Compound  Space group  Theory  Energy offset between the first and second valence bands [eV]
Cs₂TiO₂S  C2/m  ML-r2SCAN+rVV10  0.070
N₁₂F₁₆B₂In  P2₁/c  ML-r2SCAN+rVV10  0.001
In2TeSe2  P212121  ML-r2SCAN+rVV10  0.002
YSnO3F  C2/m  ML-DFT-r2SCAN  0.020
LiAtO₄  Cmmm  ML-DFT-r2SCAN  0.221
C₁₆H₁₁OCl  P1  ML-r2SCAN+rVV10  0.140
Li₂CaCeS₄  P2/m  ML-DFT-r2SCAN  0.155
CaZnPF  P4/nmm  ML-DFT-r2SCAN  0.000
K₂Ce₂O₅  Cmce  ML-r2SCAN+rVV10  0.004
Mg2Ge2As3P  C2  ML-DFT-r2SCAN  0.188
C₁₅H₁₂BrLaO  P222  ML-r2SCAN+rVV10  0.001
Sr₃YZrNO₅  Pmmm  ML-DFT-r2SCAN  0.066
MgGa2S4  I-4  ML-r2SCAN+rVV10  0.017
CsAg₅S₃  P4₂/mnm  ML-r2SCAN+rVV10  0.005
MgInF5  Immm  ML-DFT-r2SCAN  0.047
VZn₂InTe₅O  P6₃mc  ML-DFT-r2SCAN  0.002